Learned estimates of DFT results for possibly hypothetical materials

| Compound | Symmetry | Functional | Electron effective mass m* [mₑ] |
|---|---|---|---|
| monoclinic Ac<sub>2</sub>Se<sub>4</sub>Sn | C2 | ML-r2SCAN+rVV10 | 0.57 |
| La3CuSiSe7 | P63 | ML-r2SCAN+rVV10 | 0.85 |
| Mg4InMo2PSe10 | P-1 | ML-r2SCAN+rVV10 | 1.21 |
| RbSrHgBr5 | C2/c | ML-r2SCAN+rVV10 | 0.54 |
| Ca3BiP | P63 | ML-r2SCAN+rVV10 | 0.49 |
| tetragonal TmPO<sub>4</sub> (thulium(III) phosphate) | I4<sub>1</sub>/amd | ML-r2SCAN | 0.77 |
| triclinic Fe<sub>5</sub>H<sub>5</sub>N<sub>2</sub>NaO<sub>4</sub> | P-1 | ML-r2SCAN+rVV10 | 7.4 |
| orthorhombic Ga<sub>4</sub>K<sub>3</sub>Na<sub>3</sub>Te<sub>11</sub> | Imm2 | ML-r2SCAN+rVV10 | 0.46 |
| monoclinic F<sub>5</sub>H<sub>8</sub>N<sub>2</sub>NbO | C2/c | ML-r2SCAN+rVV10 | 15.0 |
| monoclinic La<sub>2</sub>NiO<sub>6</sub>Ti | P2<sub>1</sub>/m | ML-r2SCAN+U | 3.8 |
| monoclinic Cd<sub>4</sub>Na<sub>5</sub>O<sub>10</sub>Re | C2/m | ML-r2SCAN+rVV10 | 1.08 |
| rhombohedral Al<sub>2</sub>Se<sub>4</sub>Sr | R3 | ML-r2SCAN+rVV10 | 0.39 |
| rhombohedral Ba<sub>2</sub>H<sub>6</sub>O<sub>6</sub>Pb | R-3 | ML-r2SCAN+rVV10 | 1.02 |
| orthorhombic Li<sub>9</sub>P<sub>2</sub>S<sub>14</sub>Ti<sub>3</sub>Tl<sub>3</sub> | Fmm2 | ML-r2SCAN+rVV10 | 2.09 |
| triclinic CaMn<sub>4</sub>O<sub>8</sub> | P-1 | ML-r2SCAN+U+rVV10 | 2.03 |
| monoclinic C<sub>12</sub>H<sub>16</sub>CdN<sub>2</sub>O<sub>8</sub> | C2/m | ML-r2SCAN+rVV10 | 6.6 |